A fitted model's guesses for possibly hypothetical materials (not calculations):

| Formula | Symmetry | Case | Theory | Remark | Result |
|---|---|---|---|---|---|
| Rb2AgNbS4 | No. 70 | Ge substituting for S (Ge_S) | ML-r2SCAN+rVV10 with HSE06 band edges | further charges may be stable | (0/-) thermodynamic transition level above the valence band edge 2.1 eV |
| Ga(010) on a SnO2-terminated cubic perovskite-type BaSnO3(001) substrate | - | - | ML-r2SCAN+rVV10 | this method failed a lab check | work of interfacial separation per unit area 1.5 J/m2 |
| BaAg3Al2(11-21) surface | No. 191 | - | ML-r²SCAN | - | work function Φ 3.2 eV |
| Fe4N(110) [Pm-3m] on TiO2(110) [P4_2/mnm] | - | - | ML-r2SCAN+rVV10 with HSE06 band edges | this method failed a lab check | E_c − E_F at the interface 0.5 eV |
| Tl2Al2O4 | No. 9 | - | ML-r²SCAN | - | effective hole mass 1.5 m₀ |
| ZnS(110) [F-43m]/Ba4As2O(001) [I4/mmm] stack | - | - | ML-r2SCAN+rVV10 | this method failed a lab check | interface separation energy 0.7 J/m2 |
| MgBi2O6 | No. 162 | - | ML-r²SCAN | without LO-TO splitting | highest phonon wavenumber at q = 0 (without LO–TO splitting) 582 1/cm |
| Sr2ZnRhO6 | No. 14 | - | ML-HSE | - | estimated energy gap 1.3 eV |
| amorphous Si0.86Al0.07Zr0.07OxNy (N/(N+O) = 0.16) | - | - | ML-r2SCAN+rVV10 | a learned potential made the glass | formation energy per atom (E_form) -2.7 eV atom⁻¹ |
| Al3V2Ga2Cu3Ag10Se20 | No. 33 | - | ML-r²SCAN | - | unscreened plasma frequency 0.7 eV |
| single-layer HfS2/Ti(10-11) | - | - | ML-r2SCAN+rVV10 | - | unrelaxed work of separation W_sep 3.3 J/m2 |
| Ga3O3(BO3) | No. 4 | - | ML-r2SCAN+rVV10 | - | formation enthalpy -2.2 eV atom⁻¹ |
| Ca9Ta4V2As3N13 | No. 62 | - | ML-HSE | - | estimated energy gap 1.4 eV |
| Y12SnO20 | No. 197 | Y and Sn on each other's sites, charge: 0 | ML-r²SCAN | - | site-exchange energy for two neighboring atoms 1.5 eV |
| Sr3CaPtO6(010) surface | No. 13 | from the bulk band edges | ML-HSE | - | E_vac − E_VBM 3.7 eV |
| amorphous Si77B23 oxide | - | - | ML-r2SCAN+rVV10 | a learned potential made the glass | volumetric mass density 2.1 g cm⁻³ |
| Ag2Pt2Si(013) surface | No. 71 | - | ML-r²SCAN | - | work function Φ 4.8 eV |
| CrSiS3 | No. 148 | for T = 300 K | ML-r2SCAN+rVV10 | - | lattice thermal conductivity κ_pure of isotopically pure material 29 W/(m·K) |
| single-layer GaSe/Fe(110) | - | - | ML-r2SCAN+rVV10 with HSE06 band edges | this method failed a lab check | E_c − E_F at the interface 0.8 eV |
| Na(H2SeO3)(HSeO3) | No. 7 | - | ML-HSE | - | estimated energy gap 5.8 eV |
| Mn5Rh6Sn(10-1) surface | No. 12 | - | ML-r²SCAN | - | specific surface energy 2.0 J/m2 |
| CsGdZnS3(001) surface | No. 63 | from the bulk band edges | ML-HSE | - | E_vac − E_VBM 5.6 eV |
| Ta2Mn3Fe | No. 12 | - | ML-PBEsol with spin–orbit coupling | - | intrinsic resistivity at 300 K 107 μΩ-cm |
| amorphous As53Te47 | - | - | an ML model of a learned potential | - | volumetric mass density 5.3 g cm⁻³ |